Ca3 Cu2 Ga1 Mg3 (No. 164) by ML-r²SCAN -> root-mean-square Fermi velocity 5.53 ×10⁵ m/s